Estimated by a model fitted to DFT

| formula | symmetry | case | method | result |
|---|---|---|---|---|
| HfZrO4 | Pc | H_i-Li_i pair, an ordered alloy | surrogate HSE06 | binding energy (positive if they attract) (between neutral defects) 2.93 eV |
| Si2N2O | Cmc21 | Ga interstitial [-1], orthorhombic | ML-r2SCAN | hopping barrier for long-range diffusion 0.77 eV |